Compound, Symmetry, System, Method, Remark, Result
Si₀.₆₇Al₀.₂₉Ca₀.₀₄O₁.₀₈₄N₀.₄₈₇ glass, -, -, ML-r2SCAN with HSE06's shift, a learned potential made the glass; this method failed a lab check, estimated band gap energy by the Tauc method 5.54 eV
Ge₄₇S₃₅Te₁₈ glass, -, -, ML-r2SCAN+rVV10, a learned potential made the glass, formation energy per atom -0.09 eV per atom
NbO₅As(110) slab, Pna2₁, from the bulk band edges, ML-HSE06 hybrid DFT, -, ionization energy 10.49 eV
C2/m Nb2Se(100) on R-3m RbErO2(0001), -, -, ML-r2SCAN+rVV10 with HSE06 band edges, this method failed a lab check; 4f levels left out, Ec − EF at the interface 4.39 eV